# Output of a DFT surrogate for known or invented materials (not first-principles results)

We ran ML-r2SCAN on Cr5Pd2Ga (Amm2) and found that its magnetization is 0.01 T.